Machine-learning estimates, not calculations

surrogate r²SCAN+rVV10 predicts that a Fm-3m Al(111)/Pnma Cd2GeAs4(001) junction (remark: this method failed a lab check: work of separation) has a work of separation of 0.84 J/m².

surrogate r²SCAN+rVV10 gives a P-31c Ti3O(0001)/P63mc BeO(0001)B junction (remark: this method failed a lab check: work of separation) a work of separation of 3.3 J/m².

surrogate r²SCAN+rVV10 gives a R-3m KErTe2(0001)/F-43m SiC(110) junction a work of separation of 0.41 J/m².

surrogate r²SCAN+rVV10 gives Pm-3m RuAl(100) on Pmmn TaNi3(001) a work of separation of 4.83 J/m².

surrogate r²SCAN+rVV10 predicts that a Fm-3m YH2(110)/Cmcm FeAl6(100) junction has a work of separation of 1.89 J/m².

surrogate r²SCAN+rVV10 predicts that a Pmmn Cu3Sn(100)/C2/m NbTe2(20-1) junction has a work of separation of 0.87 J/m².

surrogate r²SCAN+rVV10 predicts that a P-3m1 HfTe2(0001)/Cmcm BaCu4S3(010) junction (remark: this method failed a lab check: work of separation) has a work of separation of 0.47 J/m².

surrogate r²SCAN+rVV10 predicts that a P63/mmc VP(10-10)/Pa-3 PdSb2(100) junction has a work of separation of 1.35 J/m².

surrogate r²SCAN+rVV10 predicts that a P4/mmm NbRu(101)/Pnma BaSi2O5(100) junction (remark: this method failed a lab check: work of separation) has a work of separation of 1.18 J/m².

surrogate r²SCAN+rVV10 predicts that P4/mmm TaRu(110) on R-3m KDyS2(0001) (remark: this method failed a lab check: work of separation) has a work of separation of 0.4 J/m².

surrogate r²SCAN+rVV10 predicts that a Cmcm Ta3N5(001)/R-3m RbErO2(0001) junction has a work of separation of 0.47 J/m².

surrogate r²SCAN+rVV10 predicts that R-3m PtCoO2(11-20) on Fm-3m Pt(110) has a work of separation of 2.74 J/m².